Estimates for ideal, clean interfaces

Calculations on a L10 MnPt(101)/CsCl-type NdCd(111) stack with ML-estimated r2SCAN+rVV10 yield a work per unit area to separate the interface into two free surfaces of 2.9 J/m².
With ML-estimated r2SCAN+rVV10, we obtain for a hexagonal Pd$_{2}$Si(10$\bar{1}$0)/orthorhombic SrSn(001) stack a work per unit area to separate the interface into two free surfaces of 1.9 J/m².
With ML-estimated r2SCAN+rVV10, we obtain for a hexagonal Hf$_{2}$S(0001)/rock-salt TbN(100) stack (remark: this method failed a lab check: work of separation) a work per unit area to separate the interface into two free surfaces of 3.2 J/m².
Calculations on an AuCu3-type TmIn$_{3}$(110)/rock-salt HgPo(110) stack with ML-estimated r2SCAN+rVV10 yield a work per unit area to separate the interface into two free surfaces of 1.8 J/m².
With ML-estimated r2SCAN+rVV10, we obtain for a B2 YAg(111)/hexagonal Zr(10$\bar{1}$1) stack a work per unit area to separate the interface into two free surfaces of 2.6 J/m².
With ML-estimated r2SCAN+rVV10, we obtain for P4/mmm NbRu(101) on P63/mcm Ti5Si3(10-10) a work per unit area to separate the interface into two free surfaces of 4.6 J/m².
With ML-estimated r2SCAN+rVV10, we obtain for a cubic LaRh$_{2}$(111)/TiSi2-type RuAl$_{2}$(001) stack (remark: this method failed a lab check: work of separation) a work per unit area to separate the interface into two free surfaces of 2.7 J/m².
With ML-estimated r2SCAN+rVV10, we obtain for P21/m NbSe3(10-1) on Fm-3m Rh2P(111) a work per unit area to separate the interface into two free surfaces of 1 J/m².
Calculations on a tetragonal SrGa$_{4}$(103)/cubic SrMg(110) stack with ML-estimated r2SCAN+rVV10 yield a work per unit area to separate the interface into two free surfaces of 1.4 J/m².
Calculations on Cmcm ScGe2(010) on Cmce P(010) with ML-estimated r2SCAN+rVV10 (remark: this method failed a lab check: work of separation) yield a work per unit area to separate the interface into two free surfaces of 1.5 J/m².
Calculations on a cubic ZrRu(100)/tetragonal MgF$_{2}$(100) stack with ML-estimated r2SCAN+rVV10 (remark: this method failed a lab check: work of separation) yield a work per unit area to separate the interface into two free surfaces of 1 J/m².
With ML-estimated r2SCAN+rVV10, we obtain for a trigonal NiTe$_{2}$(0001)/tetragonal TeO$_{2}$(110) stack (remark: this method failed a lab check: work of separation) a work per unit area to separate the interface into two free surfaces of 0.2 J/m².